Estimates, from a fitted model

For each compound: ML-estimated temperature of fusion [kelvins]; ML-estimated formation enthalpy [eV/atom]; ML-estimated thermal conductivity [W/m·K]
Na(RbS)2, 950 -1.17 0.88
PrFe2, 1292 -0.01 8.7
Pr7H9S6, 1718 -1.55 3.52
V0.9Sc0.1O1.01 (Fm-3m), 2270 -2.39 6.2
K8SiO6, 1076 -1.92 1.34
PdBaO2, 1759 -1.88 3.45
Rh5Ca, 1886 -0.13 34.2
K0.29Rb0.71Cl, 933 -2.25 2.08